Estimates for ideal, clean interfaces

We ran ML-predicted r2SCAN+rVV10 on NiSi₂(111) deposited on LiTl(111) and found that its work of separation is 1.6 J/m². When P4/mmm MnAl(001) on P63/m Si3N4(10-10) is calculated with ML-predicted r2SCAN+rVV10 (remark: this method failed a lab check: work of separation), the work of separation is 3.2 J/m². We ran ML-predicted r2SCAN+rVV10 on Fd-3m HfMo2(110) on P6/mmm LaCu2(0001) and found that its work of separation is 3.9 J/m². When I4/mmm WSi2(110) on F-43m BeTe(111)A is calculated with ML-predicted r2SCAN+rVV10 (remark: this method failed a lab check: work of separation), the work of separation is 1.5 J/m². We ran ML-predicted r2SCAN+rVV10 on the CuPd(110)/SiO₂(001) (α-cristobalite type) interface (remark: this method failed a lab check: a work of adhesion's change between two substrates) and found that its work of separation is 1.6 J/m². When Zr(0001) on CaSnO3(001) (orthorhombic perovskite structure) is calculated with ML-predicted r2SCAN+rVV10 (remark: this method failed a lab check: a work of adhesion's change between two substrates), the work of separation is 4.7 J/m². When CaMg₂N₂(0001) deposited on MgO₂H₂(0001) is calculated with ML-predicted r2SCAN+rVV10, the work of separation is 1 J/m². When FePt(001) deposited on Rh₂S₃(100) is calculated with ML-predicted r2SCAN+rVV10 (remark: this method failed a lab check: work of separation), the work of separation is 2.9 J/m². We ran ML-predicted r2SCAN+rVV10 on LaZn₅(10-10) deposited on NbAs₂(20-1) and found that its work of separation is 2.6 J/m². When Al(110) deposited on TaSe₃(10-2) is calculated with ML-predicted r2SCAN+rVV10, the work of separation is 1 J/m². When Cu₃Al(001) deposited on Y₅Si₃(10-10) is calculated with ML-predicted r2SCAN+rVV10, the work of separation is 2.8 J/m². We ran ML-predicted r2SCAN+rVV10 on MgAu(110) deposited on ZnO(11-20) (remark: this method failed a lab check: work of separation) and found that its work of separation is 1.6 J/m². When HoS(100) deposited on CaS(100) is calculated with ML-predicted r2SCAN+rVV10 (remark: this method failed a lab check: work of separation), the work of separation is 1.4 J/m². When Ir(001) on CaWO4(112) (scheelite structure) is calculated with ML-predicted r2SCAN+rVV10 (remark: this method failed a lab check: a work of adhesion's change between two substrates), the work of separation is 1 J/m². When I4/m Ti5Te4(110) on Fm-3m Xe(110) is calculated with ML-predicted r2SCAN+rVV10 (remark: this method failed a lab check: work of separation), the work of separation is 0.2 J/m². We ran ML-predicted r2SCAN+rVV10 on Ir(110) deposited on NaYS₂(10-14) (remark: this method failed a lab check: work of separation) and found that its work of separation is 2.3 J/m². When P-3m1 Ta2C(0001) on P6/mmm YCu5(10-10) is calculated with ML-predicted r2SCAN+rVV10, the work of separation is 3.7 J/m². When Cu(111) deposited on TbHg(111) is calculated with ML-predicted r2SCAN+rVV10, the work of separation is 2.4 J/m². When TiC(100) deposited on Li₃Sb(110) is calculated with ML-predicted r2SCAN+rVV10 (remark: this method failed a lab check: work of separation), the work of separation is 1 J/m². We ran ML-predicted r2SCAN+rVV10 on Y₃Ge₅(001) deposited on Ta₂B(001) and found that its work of separation is 4.2 J/m². When tetragonal YSi₂(001) deposited on Ru(0001) is calculated with ML-predicted r2SCAN+rVV10, the work of separation is 4.1 J/m². We ran ML-predicted r2SCAN+rVV10 on BaAg₅(10-10) deposited on ZrRu(100) and found that its work of separation is 2.7 J/m². We ran ML-predicted r2SCAN+rVV10 on ScGe(111) deposited on IrO₂(110) and found that its work of separation is 3.4 J/m². We ran ML-predicted r2SCAN+rVV10 on HfB₂(10-11) deposited on PtSi(100) and found that its work of separation is 3.2 J/m².